Estimates, from a fitted model

Columns: ML-estimated band gap [eV]; ML-estimated volume per atom [Å³]; ML-estimated formation enthalpy [eV atom⁻¹]; ML-estimated Debye temperature [K]
Sb1.85As0.15Te3, 0.32 32 -0.12 164
Hf0.25Zr0.75S2, 1.69 23 -1.76 258
Ge0.84Ru0.16O2, 2.78 10.7 -1.80 557
AsNa2O5Y, 5.00 13.7 -2.53 435
Yb1.84Eu0.16O3, 4.70 14.1 -3.73 384
C0.9O0.1, 2.13 9.6 -0.08 720
Gd0.3Y0.7VS4, 1.55 22 -1.43 280
P-3m1 H2O2Pt, 2.28 9.4 -0.72 287
Sn0.25Si0.75As1.58Se0.39, 1.14 24 -0.21 247
BiMnO3PSi, 1.69 15.8 -1.84 327
Cl7ErHg2, 4.25 28 -1.47 129
InMo4Se3.2S0.8Te4, 0.31 23 -0.54 214
YbP2.25As0.75H6O6, 3.36 11.7 -1.60 334
Zn0.4Cd2.6P2, 0.79 22 -0.23 234
Cr3NaO20P3Ta3, 2.81 12.6 -2.68 485
K2Rb2S4Sn, 2.93 32 -1.26 175
Nb2.85Ta0.15Cl8, 0.97 22 -1.52 234
Ca2C0.03Ge0.97N2, 1.16 16.3 -0.90 469
Cs2AgBi0.36Sb0.64Br6, 2.14 36 -1.23 139
Cs6HgSe4, 2.34 42 -1.19 107
P-1 Er2WSe3O12, 3.72 13.3 -2.08 309
Bi1.29S3Sb0.71, 1.35 25 -0.31 196
Ba3ClFeSe4, 1.34 30 -1.88 200
HgIn2O4, 2.37 13.7 -1.51 296
Cs4HgBr5.4Cl0.6, 3.83 41 -1.72 99.0
Ama2 BaGeMgSe4, 2.52 29 -1.29 204
EuS0.1Se0.9, 2.03 29 -2.32 229
NaO17W5, 3.08 13.7 -2.15 365
TlCu1.8Fe0.2Se2, 0.74 21 -0.27 159
AgRuSe3Sn, 0.43 22 -0.37 193
Ag3B0.16As0.84S3, 2.06 21 -0.17 139
Mg3Sb1.72Bi0.28, 0.50 26 -0.47 218